β-Al0.5In0.5GaO3–β-Al1.25In0.5Ga0.25O3 heterointerface on a (010) β-Sc2O3 substrate | an ML model of a dielectric-dependent hybrid + SOC (remark: this method failed a lab check) | ΔEv (β-Al0.5In0.5GaO3 relative to β-Al1.25In0.5Ga0.25O3): 0.38 eV
a-Mg7N3 (2.589 g/cc) | ML-r2SCAN+rVV10 (remark: a learned potential made the glass) | formation energy per atom (E_form): -0.44 eV atom⁻¹
hexagonal beryllium selenide (BeSe) (#186), missing Be atom | ML-PBE0 (remark: further charges may be stable) | transition level ε(0/-) measured from the VBM: 0.68 eV
crystalline AgTi on amorphous HfO2 with 2 O/nm² between them | ML-DFT (r2SCAN) (remark: a learned potential made the glass; this method failed a lab check) | effective work function: 3.75 eV
monoclinic SnTiO3 (#11), substitutional Cl on the O site | ML-hybrid DFT (HSE06) (remark: further charges may be stable) | transition level ε(+/0) measured from the VBM: 2.02 eV
In0.5Al0.1875Ga0.3125As/GaAs0.625Sb0.375 on GaAs(110) | ML-HSE06 + SOC (remark: this method failed a lab check) | ΔEc (GaAs0.625Sb0.375 relative to In0.5Al0.1875Ga0.3125As): 0.25 eV
trigonal CaBa2O3 (#164), Li interstitial | an ML model of the study of a defect (r2SCAN, against HSE06's band edges) (remark: further charges may be stable) | defect formation energy E_f (EF at midgap, most favorable chemical potentials): -0.56 eV
amorphous Y0.7P0.3O1.8 on monolayer MoSe2 | ML-r2SCAN with hybrid band edges (remark: a learned potential made the glass; this method failed a lab check) | electron barrier height: 3.04 eV
trigonal Tc8Ni3Sb3PPt9 (#156) | ML-DFT (r2SCAN) | rigidity modulus: 70 GPa
cubic Ge(111)/rhombohedral Bi2Te3(0001) interface, coincidence cell 2 | ML-r2SCAN+rVV10 with HSE06 band edges | ΔEv (Ge relative to Bi2Te3): 0.78 eV
orthorhombic cadmium zirconate (CdZrO3) (#62) | ML-r2SCANh (remark: without LO-TO splitting) | top zone-centre optical mode: 763 cm^-1
Ca(111) on top of CuAl2-type W2B(101) | ML-r2SCAN+rVV10 (remark: this method failed a lab check) | separation work: 2.57 J/m2
Li3In2 (R-3m) | ML-DFT (r2SCAN) | formation energy per atom: -0.36 eV atom⁻¹
orthorhombic Hf2AcLiN4 (#63) | ML-DFT (r2SCAN) | rigidity modulus: 110 GPa
a-Al32.1Ba7.4Hf1.6O58.8 | ML-DFT (r2SCAN) (remark: a learned potential made the glass) | static k value: 9.8
cubic manganese diselenide (MnSe2) (#205), Se-on-Mn antisite defect | ML-hybrid DFT (HSE06) (remark: further charges may be stable) | transition level ε(+/0) measured from the VBM: 0.16 eV
orthorhombic Ga3Pd2Mg3 (#63) | ML-DFT (r2SCAN) | rigidity modulus: 27.7 GPa
monoclinic Ba2KAsO5 (#9), calculated at 300 K | ML-DFT (r2SCAN) | isotopically pure lattice thermal conductivity: 0.88 W/(m·K)
orthorhombic C12H12LiO12Pr (#20) | ML-r2SCAN+rVV10 | mh: 3.5 m0
triclinic C2H7LaO8S(01-1) slab (#2), from the bulk band edges | ML-r2SCAN+rVV10 | ionisation energy: 7.30 eV
Bi2Te3 (R-3m), Pb on Bi's site | ML-hybrid DFT (HSE06) (remark: further charges may be stable) | transition level ε(0/-) measured from the VBM: 0.00 eV
HfO2 with a crystalline TaNbN2 metal gate | ML-DFT (r2SCAN) (remark: a learned potential made the glass) | unrelaxed W_sep: 1.43 J/m2
ML GaTe/Tl(0001) interface | ML-r2SCAN+rVV10 | unrelaxed work of adhesion: 0.37 J/m2
Mn5Si3-type Ti5Si3(10-10) on top of tetragonal CuGaS2(110) | ML-r2SCAN+rVV10 (remark: this method failed a lab check) | ideal work of separation (W_sep): 2.80 J/m2
monoclinic SnHgCu2S4(010) slab (#7) | ML-DFT (r2SCAN) | ionisation energy: 5.18 eV
Zn0.1875Cd0.8125Se–Hg0.625Mg0.375Se0.5Te0.5 heterointerface on a (110) Zn0.75Mg0.25Te substrate | ML-HSE06 + SOC (remark: this method failed a lab check) | ΔEc (Hg0.625Mg0.375Se0.5Te0.5 relative to Zn0.1875Cd0.8125Se): -0.04 eV
Tb0.9Ga0.1O1.5/ML MoS2 | ML-r2SCAN with hybrid band edges (remark: a learned potential made the glass; this method failed a lab check; 4f levels left out) | electron barrier height: 3.19 eV
rhombohedral Rb6Na2MnMo6O24·12H2O (#166) | ML-r2SCAN+U+rVV10 | rigidity modulus: 11.4 GPa
cobaltite (cobalt arsenide sulfide) | ML-DFT (r2SCAN) (remark: without LO-TO splitting) | top zone-centre optical mode: 395 cm^-1
ML PtSe2/Cd(10-10) interface | ML-r2SCAN+rVV10 with HSE06 band edges (remark: this method failed a lab check) | electron injection barrier: 0.68 eV
monoclinic SnHf3O8 (#3) | ML-DFT (r2SCAN) | isotopically pure average lattice thermal conductivity at 300 K (r2SCAN, BTE): 11.5 W/(m·K)
monoclinic Ba3Sb2P4(010) slab (#14), from the bulk band edges | ML-r2SCAN+rVV10 | ionisation energy: 3.48 eV